Machine-learning estimates for known or invented materials

ML-r2SCAN0 run on strontium metaborate [No. 60] finished: high-frequency dielectric constant = 2.48
ML-r2SCAN+rVV10 with HSE06 band edges run on CuCdGaS3 [I-42d], S vacancy (remark: further charges may be stable) finished: acceptor ionization energy (0/-) = 1.75 eV